Machine-learning estimates:

With ML-DFT-r2SCAN, we obtain for Fe<sub>2</sub>O<sub>5</sub>RbSm (P4<sub>2</sub>/mnm) a hole DOS effective mass of 3.78 m_e.